| Formula | Space group | Case | Functional | Remark | Result |
|---|---|---|---|---|---|
| ScIn2CrSe6 | R3 | - | ML-r2SCAN meta-GGA | - | CBM effective mass 1.7 mₑ |
| monoclinic Sr3Pr4O9 (10-1) surface | C2/m | from the bulk band edges | ML-HSE06 hybrid DFT | 4f levels left out | ionization potential 5.1 eV |
| largely disordered PCo/ZrO2 interface, interfacial oxygen 2 nm⁻² | - | - | ML-r2SCAN meta-GGA | a learned potential made the glass; this method failed a lab check | gate electrode EWF 4.5 eV |
| Ag37Te19Se44 glass (at.%) | - | - | ML-r2SCAN+rVV10 | a learned potential made the glass | ΔE_form 0.0 eV atom⁻¹ |
| Ccce AuSn4(010) on P-3m1 ZrTe2(0001), fit 2 | - | - | ML-r2SCAN+rVV10 | this method failed a lab check | interface separation energy 0.4 J/m² |
| monoclinic Ag2CdBr3Cl | Cm | - | ML-r2SCAN+rVV10 | - | CBM effective mass 0.3 mₑ |
| W(110)–SrO-terminated SrTiO3(001) interface | - | - | ML-r2SCAN+rVV10 with HSE06 band edges | - | Schottky barrier Φ_n 0.1 eV |
| cubic GeTe(100) with a fcc Pt(100) overlayer | - | - | ML-r2SCAN+rVV10 with HSE06 band edges | this method failed a lab check | Schottky barrier Φ_n 0.4 eV |
| Er8Os5Ti3 | Pm-3m | neutral Os vacancy, Os-rich | ML-r2SCAN meta-GGA | - | ΔE_f 0.8 eV |
| Zn0.875Mg0.125Se0.25Te0.75–GaP0.4375Sb0.5625 heterointerface, pseudomorphic on Zn0.125Cd0.875Se(001) | - | - | ML-HSE06 + SOC | this method failed a lab check | VBO (Zn0.875Mg0.125Se0.25Te0.75 − GaP0.4375Sb0.5625) -0.7 eV |
| CaMgSi2O6 | C2/c | - | ML-r2SCAN meta-GGA | - | modulus of rigidity (G) 71 GPa |
| RhOF | Pmn21 | - | ML-r2SCAN meta-GGA | - | predicted band gap 0.6 eV |
| rhombohedral Sr7Y6SeF30 | R-3 | - | ML-r2SCAN+U and HSE06 | - | electronic contribution to the dielectric constant 2.5 |
| crystalline VWN2/ZrO2 interface | - | - | ML-r2SCAN meta-GGA | a learned potential made the glass | work of separation with slabs frozen at the interface geometry 2.4 J/m² |
| P-4m2 Si3Ge(112) [diamond structure (110)] on R-3c Ga2O3(10-11), fit 2 | - | - | ML-r2SCAN+rVV10 with HSE06 band edges | - | VBO (Si3Ge − Ga2O3) 4.1 eV |
| Pd2GaTe | P63cm | - | ML-r2SCAN meta-GGA | - | compression modulus 79 GPa |
| monoclinic Rb2CdSnS4 | C2/c | - | ML-r2SCAN+rVV10 | without LO-TO splitting | highest optical phonon frequency at Γ 379 cm-1 |
| cubic CuHg2AlSe4 | I-43m | - | ML-r2SCAN, quasi-harmonic to first order | - | average linear CTE at 300 K (r2SCAN) 8 ppm/K |
| HfO2–Lu2O3–ZrO2–SiO2 glass (69.3 mol% HfO2, 13.6 mol% Lu2O3, 9.1 mol% ZrO2, 8 mol% SiO2) | - | - | ML-r2SCAN+rVV10 | a learned potential made the glass | ΔE_form -3.7 eV atom⁻¹ |
| RhGe2Co | Cmcm | - | ML-r2SCAN meta-GGA | - | compression modulus 168 GPa |
| monoclinic YWN3 | P21/m | H in an interstitial position (H_i), growth conditions most conducive to defect formation | ML-r2SCAN with HSE06 band edges | further charges may be stable | energy of defect formation with the Fermi level at the gap centre 0.1 eV |
| tetragonal ZnCdS2 | I-42d | calculated at 300 K | ML-r2SCAN meta-GGA | - | isotopically pure κ_ph 11 W/mK |
| tetragonal NdZrSbAs2 | I4/mmm | neutral vacant Sb site (VSb), antimony-rich environment | ML-r2SCAN meta-GGA | - | ΔE_f 1.3 eV |
| trigonal Cd2Ag3ZnGa4 | P31m | - | ML-r2SCAN meta-GGA | - | modulus of rigidity (G) 16 GPa |